Estimates, from a fitted model

For each compound: ML-estimated band gap [electron-volts]; ML-estimated average atomic volume [Å³ per atom]; ML-estimated bulk modulus B [gigapascals]; ML-estimated coefficient of linear thermal expansion [ppm/K]
monoclinic As$_{2}$Te$_{2}$O$_{9}$ (#9), 3.91 13.93 49 10.3
Cu1.33Ag0.7Zn1.04Ge0.66Si0.31Se4 (I-4), 1.53 22.4 63 9.0
SnSe$_{0.85}$S$_{0.15}$, 0.88 26.3 34 16.3
Na$_{2}$Sn$_{2}$PO$_{2}$F$_{7}$, 4.86 15.46 21 24.2
RbBi$_{9}$Te$_{8}$Se$_{6}$, 0.27 32.1 38 17.0
Ba$_{3}$Sm$_{2}$(PS$_{4}$)$_{4}$, 3.28 25.0 34 14.0
CdS$_{12}$Cr$_{7}$, 1.17 18.05 90 8.2
MnSb1.5Nd0.5O4, 2.41 15.28 67 9.1
Bi$_{1.03}$Ga$_{0.97}$Se$_{3}$, 1.26 27.3 33 11.1
AgCd$_{2}$TmS$_{4}$, 2.10 22.5 61 10.0
K$_{3}$Gd(GaS$_{3}$)$_{2}$, 3.38 25.8 31 19.3
Mn2SeS (P63mc), 3.16 22.8 51 6.1
HoKO2 (R-3m), 5.97 15.92 90 13.2
Ca$_{2}$PtPbS$_{6}$, 1.31 22.3 55 14.2
Na$_{2}$Al$_{2}$HfSe$_{6}$, 2.47 26.1 23 15.8
RbInO1.43Te0.57 (R-3m), 2.05 23.9 45 18.1
Mn$_{0.93}$Zn$_{0.07}$Ga$_{2}$Se$_{4}$, 2.54 24.7 44 8.6
KNi1.6Mg0.4S2, 0.80 19.03 42 23.8
InHg4P3.5Br2.5, 1.76 25.6 33 20.0
Na$_{0.4}$Ag$_{0.6}$I, 2.90 32.3 20 35.0
BaY$_{1.84}$Nd$_{0.16}$Ge$_{2}$O$_{7}$F$_{2}$, 5.33 14.20 90 8.8
La$_{1.95}$Y$_{0.05}$GaN$_{3}$, 2.32 15.68 120 9.5
Co0.15Ni0.85As2O6, 3.22 9.94 160 8.6
Te0.9Se0.1, 0.47 32.7 20 26.1